Estimates, from a fitted model

compound | ML-estimated enthalpy of formation [eV/atom]
Ce2Al -0.31
OCl3 -0.15
Cs4MnCl6 -2.14
rubidium chloride RbCl2 -1.50
Zr-Be-Zn compound ZrBe5.2Zn7.8 -0.19
Si0.15Sn3.85P2.65 -0.14
IO -0.22
rhodium bromide RhBr3 -0.59
cobalt nickel aluminum sulfide Co3NiAlS7 -0.68
gadolinium chromium oxide Gd2CrO3 -3.06
rubidium hafnium bromide Rb3HfBr7 -1.91
Li15.7632P0.6568Si4 (No. 63) -0.29
Ca-Pt compound CaPt -0.86
cesium gallium oxide CsGaO2 (No. 225) -2.11
Br2Se -0.21
Rb-Ir compound RbIr 0.25
CdO5Sm2Sr -3.08
Mg-Pt compound MgPt2 -0.60
Na4Sr(BO3)2 -2.51
silver germanide Ag0.9Ge0.1 (No. 225) 0.02
Ca-Be compound CaBe13 -0.07
LiAlH2CO5 -2.07
Cl3N 0.09
barium europium oxide Ba5EuO6 -2.94
Sm-Tl compound Sm8Tl3 -0.35
W3Ag 0.31
Cu2PHPtO7 -1.31
calcium rhodium tantalum oxide Ca4RhTaO8 -2.93
EuOF -3.81
Si3P4 -0.23
Sn2P2O9 -2.29
thallium phosphide TlP 0.00